formula  functional  Gibbs free energy of grain boundary segregation [eV]
solid solution of iodine in nickel at a temperature of 400 K  ML-DFT-r2SCAN  -1.35
Sb in Cu at 800 K  ML-DFT-r2SCAN  -0.71
solid solution of tin in copper at a temperature of 850 K  ML-DFT-r2SCAN  -0.60
solid solution of beryllium in tungsten at a temperature of 650 K  ML-DFT-r2SCAN  -1.86
Sb in Mo at 550 K  ML-DFT-r2SCAN  -1.15
solid solution of vanadium in aluminum at a temperature of 700 K  ML-DFT-r2SCAN  -0.22
Y in Ag at 400 K  ML-DFT-r2SCAN  -0.48
solid solution of titanium in copper at a temperature of 400 K  ML-DFT-r2SCAN  -0.48
solid solution of chromium in copper at a temperature of 900 K  ML-DFT-r2SCAN  -0.30
solid solution of oxygen in copper at a temperature of 700 K  ML-DFT-r2SCAN  -0.82
solid solution of chromium in copper at a temperature of 450 K  ML-DFT-r2SCAN  -0.31
Ba-doped hcp-Co at 750 K  ML-DFT-r2SCAN  -2.04
Sn in Ta at 800 K  ML-DFT-r2SCAN  -0.43
solid solution of palladium in rhodium at a temperature of 850 K  ML-DFT-r2SCAN  -0.24
solid solution of gallium in aluminum at a temperature of 750 K  ML-DFT-r2SCAN  -0.24
solid solution of barium in gold at a temperature of 700 K  ML-DFT-r2SCAN  -1.61
solid solution of titanium in platinum at a temperature of 700 K  ML-DFT-r2SCAN  0.03
solid solution of tungsten in platinum at a temperature of 500 K  ML-DFT-r2SCAN  -0.04
solid solution of bismuth in rhodium at a temperature of 550 K  ML-DFT-r2SCAN  -0.94
solid solution of germanium in copper at a temperature of 900 K  ML-DFT-r2SCAN  -0.37
solid solution of vanadium in palladium at a temperature of 600 K  ML-DFT-r2SCAN  -0.09
K in Au at 750 K  ML-DFT-r2SCAN  -0.93
solid solution of iodine in ruthenium at a temperature of 400 K  ML-DFT-r2SCAN  -1.48
K in Ti at 750 K  ML-DFT-r2SCAN  -0.49
Pt in Co at 450 K  ML-DFT-r2SCAN  -0.31
solid solution of fluorine in iridium at a temperature of 700 K  ML-DFT-r2SCAN  -1.51
solid solution of zinc in silver at a temperature of 450 K  ML-DFT-r2SCAN  -0.13
solid solution of manganese in cobalt at a temperature of 900 K  ML-DFT-r2SCAN  -0.25
As in Au at 450 K  ML-DFT-r2SCAN  -0.40
solid solution of zirconium in tantalum at a temperature of 600 K  ML-DFT-r2SCAN  -0.53
solid solution of zirconium in ruthenium at a temperature of 850 K  ML-DFT-r2SCAN  -0.61
solid solution of bromine in gold at a temperature of 650 K  ML-DFT-r2SCAN  -0.55